Surrogate-model predictions

{"compound": "BaAl2O4(0001)/Ca2AsI(0001) junction", "method": "ML-r²SCAN+rVV10", "interface separation energy [J m-2]": 0.24}
{"compound": "Er(10-10)/ZrRh3(110) junction", "method": "ML-r²SCAN+rVV10", "interface separation energy [J m-2]": 4.48}